Machine-learning estimates, not calculations

We ran estimated hybrid DFT (HSE06) on a substitutional arsenic impurity at the oxygen site adjacent to a substitutional germanium impurity at the zinc site in B4 zinc oxide and found that its pairing energy for (As_O-Ge_Zn)• from As_O′ + Ge_Zn•• (positive means attraction) is 1.79 eV.

We ran surrogate hybrid DFT (HSE06) on Fe on Al's site next to Se on O's site in alpha-Al2O3 [R-3c] and found that its pairing energy for (Fe_Al-Se_O)• from Fe_Al× + Se_O• (positive means attraction) is 0.97 eV.